- NiIrP in P4/nmm, neutral Ni vacancy, Ni-rich: ML-r²SCAN unrelaxed defect formation energy 0.81 eV